Surrogate-model predictions

Within ML-estimated hybrid DFT (HSE06), C on Ga's site next to Y on Ga's site in wurtzite GaN in P63mc is found to have a binding energy (positive if they attract) (C_Ga(+1) + Y_Ga(0) + e⁻ → C_Ga–Y_Ga(0)) of 0.75 eV. Cl on C's site next to Ni on C's site in 4H-SiC in P63mc was studied in estimated hybrid DFT (HSE06) (remark: shallow levels aren't counted), where its transition level above valence band (+1/0) equals 2.51 eV. Within surrogate hybrid DFT (HSE06), substitutional Cd on the Al site paired with substitutional Li on the Al site in alpha-Al<sub>2</sub>O<sub>3</sub> in R-3c, no. 167 (remark: shallow levels aren't counted) is found to have a transition level above valence band (-1/-2) of 1.73 eV. Substitutional P on the Hf site paired with substitutional Ta on the Hf site in baddeleyite-type HfO<sub>2</sub> was studied in estimated hybrid DFT (HSE06), where its binding energy (positive if they attract) (P_Hf(-3) + Ta_Hf(-1) → P_Hf–Ta_Hf(-4)) equals 0.02 eV.